Estimates, from a fitted model

ML-estimated band-gap energy [electron-volts]:
Eu3AlP3, 0.72
CeCuSe3, 0.85
Ni0.2Zn0.8S, 2.38
Cu1.92O0.78N0.12P0.18, 1.97
Mg2GaP0.5N0.5O2, 3.22
PrBeB5O10, 7.01
Sn3AsO5F, 2.72
Ho0.5Dy0.5NbO4, 4.73
BaCl2O4, 3.51
EuNd2O4, 2.23
RbNbP2, 1.25
K2Ge(AsS3)2 (P-3, No. 147), 2.09
BaTm2Si2O8, 6.52
Ba6Ga2GeSe11, 2.11
La0.88Y0.12H3, 2.03
K3Na2LaSiS6, 3.40
Fe2.91Ca0.09PO7, 2.58
Nb11Ni5O30, 2.71
Si7Sn, 0.87
Mg(BO2)2, 8.49
Ca3B1.9Te0.1N4, 3.57
PrGa3As4O12, 4.01
NaPrV2O7, 2.85
Nd2Rh5F21, 2.63